Source of all values: a machine-learned model estimating the named method's output, not calculations or measurements. Some random noise has been added.

The ML-DFT-HSE06 prediction for the binding energy (positive if they attract) (between neutral defects) of Cl on N's site next to Cr on Al's site in wurtzite AlN (P63mc) is 1.4 eV.
System: the In-Sc pair (In_Si–Sc_i) in 4H-carborundum; functional: ML-DFT-HSE06; binding energy of the complex (energy released on pairing) for neutral pair from neutral constituents: 2.9 eV.
Density functional theory with ML-DFT-HSE06 puts the binding energy of the complex (neutral defects, energy released on pairing) for the gold–carbon complex (Au_{i}–C_{i}) in c-BN at 3.1 eV.
The E_bind (neutral defects, isolated defects minus complex) obtained with ML-DFT-HSE06 for the O_Te–Sr_Cd pair in cubic CdTe is 1.0 eV.
The complex binding energy for neutral defects (positive = bound) for interstitial Pd next to interstitial W in rutile TiO2 (P42/mnm), according to ML-DFT-HSE06, is 0.14 eV.
Next is a Ta–Na defect pair (Ta_Hf–Na_i) in HfZrO4 (Pc, #7, an ordered alloy), where ML-DFT-HSE06 puts the pair binding energy for neutral defects (energy cost of separating the pair) at about 0.68 eV.
The short answer is that the ML-DFT-HSE06 binding energy E_b (energy cost of separating the pair) for neutral pair from neutral constituents for Si on O's site next to interstitial H in HfO2 (Pca21) is about 2.9 eV.
For reference, the ML-DFT-HSE06 binding energy (positive if they attract) (between neutral defects) for a pair made of a Ni interstitial and a F interstitial in zinc-blende ZnSe is 1.89 eV.
This section concerns a pair made of an oxygen vacancy and the carbon interstitial in fluorite CeO<sub>2</sub>, whose complex binding energy for neutral defects (energy released on pairing) in ML-DFT-HSE06 is about 2.38 eV.
The defect-pair binding energy (all species neutral, positive for attraction) that ML-DFT-HSE06 assigns to scandium at a site normally held by Mo and hafnium substituting for Mo side by side in ML molybdenum disulfide is about 0.9 eV.
Applied to a vacancy of B next to Ru on B's site in cubic BAs (F-43m), ML-DFT-HSE06 gives the pair binding energy (neutral defects, isolated defects minus complex) as 1.38 eV.
For the 1NN complex of the hydrogen adatom with silicon at a site normally held by Se in ML molybdenum diselenide, we find the ML-DFT-HSE06 neutral-pair binding energy to be about 2.4 eV.
